Machine-learning estimates for possibly hypothetical materials.

Sr8Au2Ir [P3m1, #156] by ML-DFT (r2SCAN) → lowest plasma frequency 1.75 eV
SnFeAl4 [Pmma] by ML-DFT (r2SCAN) → lowest plasma frequency 2.18 eV
DyPt2Fe [Pnma, #62] by ML-DFT (r2SCAN) → lowest plasma frequency 2.46 eV
Nb6Ba5O [Imma, #74] by ML-DFT (r2SCAN) → lowest plasma frequency 1.29 eV